Properties predicted by machine learning:

Compound & Functional & Remark & n-type SBH [eV] \\
\hline
GdB6 on β-Ga2O3(-201) & ML-r2SCAN with HSE06 band edges & this method failed a lab check; 4f levels left out & -0.33 \\
MoNi4 on InAlP2(001) & ML-r2SCAN with HSE06 band edges & this method failed a lab check & 1.13 \\
RhTe on a Si(111) substrate, with interfacial Ge & ML-r2SCAN with HSE06 band edges & this method failed a lab check & 0.52 \\
AuSn on an AlP(001) substrate & ML-r2SCAN with HSE06 band edges & this method failed a lab check & 0.82 \\
V2AlC on a Ge(100) substrate & ML-r2SCAN with HSE06 band edges & this method failed a lab check & 0.52 \\
Lu on a 4H-SiC(000-1) substrate & ML-r2SCAN with HSE06 band edges & this method failed a lab check & 1.89 \\
ReSi on a GaSb(110) substrate & ML-r2SCAN with HSE06 band edges & this method failed a lab check & 0.30 \\
VNi3 on an AlGaN2(000-1) substrate & ML-r2SCAN with HSE06 band edges & this method failed a lab check & 2.01 \\